Estimates, from a fitted model

For each compound: ML-estimated high-frequency dielectric constant; ML-estimated melting temperature [kelvin]; ML-estimated Debye temperature [kelvin]; ML-estimated bulk modulus B [GPa]; ML-estimated total thermal conductivity [W/(m K)]
AlVO4 is 3.8 1476 645 120 4.4
cubic Hf0.9Y0.1O1.943 [Fm-3m, No. 225] is 4.5 2545 450 200 2.9
Ba3La6Y6SiO23 is 4.0 2263 411 120 1.5
Co1 Se5 Ta2 is 19 1441 202 49 2.7
Lu1 S2 Tl1 is 6.9 1614 205 52 1.4
Cu3 Hf4 O12 Sr1 is 4.8 2167 480 190 3.1
Na0.98K0.02F is 1.7 1214 482 47 12
Ga1 Te4 V1 is 12 974 169 27 1.3
La0.95Ti0.05Fe4P12 is 22 1587 675 150 10
tetragonal Cl2 Cu1 O2 Zn2 [I4/mmm, No. 139] is 3.9 1095 281 51 3.5
K1 O5 Si1 Ta1 is 3.3 1729 443 90 2.4
Tl0.7K0.3InS2 is 6.2 1026 182 30 0.79
Y0.64In0.13Ga0.23N0.95O0.05 is 6.1 1898 457 150 3.2
Al0.56In0.03Ga0.1025Au0.3075N is 6.5 1712 467 170 9
Ba1 F14 Ti3 is 2.4 685 297 27 1.3
NdGaS3 is 6.8 1399 303 75 1.3
Bi0.28Y0.72VO4 is 4.5 1683 399 130 2.8